formula; space group; functional; remark; result
Hf2TiNbO; P4/mmm, No. 123; ML-r2SCAN meta-GGA; -; ωp 4.37 eV
amorphous Si53Sb31Ge16 oxide; -; ML-r²SCAN+rVV10; a learned potential made the glass; mass per unit volume 3.54 g/cm3